Estimates for ideal, clean interfaces

Fm-3m Au(110) on I-43d Sc4C3(100) by estimated r²SCAN+rVV10 (remark: this method failed a lab check: work of separation) => ideal work of separation (W_sep) 2.98 J/m2
Pbcn AlTaO4(010) on F-43m Li2AgSb(100) by estimated r²SCAN+rVV10 => ideal work of separation (W_sep) 1.37 J/m2
tetragonal TiSb2 (112) on a β′-NbRu (110) substrate by estimated r²SCAN+rVV10 => ideal work of separation (W_sep) 3.03 J/m2
YB-ended YB2 (11−21) (aluminium diboride structure)/Ce (111) interface by estimated r²SCAN+rVV10 (remark: this method has passed no lab check, and failed one on pairs that react) => separation work 2.71 J/m2
cubic CoGa (110) on a monoclinic Ga2O3 (100) substrate by estimated r²SCAN+rVV10 (remark: this method failed a lab check: work of separation) => ideal work of separation (W_sep) 0.65 J/m2
cubic FeNi3 (110) on a cubic Ir (111) substrate by estimated r²SCAN+rVV10 => ideal work of separation (W_sep) 4.61 J/m2
hexagonal MoN (10-10) on a cubic GaAs (110) substrate by estimated r²SCAN+rVV10 (remark: this method failed a lab check: work of separation) => ideal work of separation (W_sep) 1.94 J/m2
cubic CoGa (110) on a perovskite LaRhO3 (100) substrate by estimated r²SCAN+rVV10 (remark: this method failed a lab check: work of separation) => ideal work of separation (W_sep) 2.04 J/m2
I41md NbP(103) on Fm-3m SnTe(100) by estimated r²SCAN+rVV10 (remark: this method failed a lab check: work of separation) => ideal work of separation (W_sep) 0.88 J/m2
hexagonal SrAg5 (0001) on a tetragonal CuAl2 (211) substrate by estimated r²SCAN+rVV10 => ideal work of separation (W_sep) 2.08 J/m2
B2 TiRe (110) on a hexagonal Nb2GaC (10-10) substrate by estimated r²SCAN+rVV10 => ideal work of separation (W_sep) 3.54 J/m2
rhombohedral Sb2TeSe2 (0001) on a cubic Cs2GeF6 (111) substrate by estimated r²SCAN+rVV10 => ideal work of separation (W_sep) 0.16 J/m2
P4/nmm ZrS(001) on I4/mmm Ba2SnO4(001) by estimated r²SCAN+rVV10 (remark: this method failed a lab check: work of separation) => ideal work of separation (W_sep) 0.41 J/m2
tetragonal TiAl (110) on an orthorhombic SrZrO3 (101) substrate by estimated r²SCAN+rVV10 (remark: this method failed a lab check: work of separation) => ideal work of separation (W_sep) 2.02 J/m2
tetragonal ThOTe (001) on a rhombohedral RbLaSe2 (10-14) substrate by estimated r²SCAN+rVV10 => ideal work of separation (W_sep) 0.31 J/m2
Pm-3m Ti3InN(100) on I4/mmm WSi2(001) by estimated r²SCAN+rVV10 => ideal work of separation (W_sep) 3.46 J/m2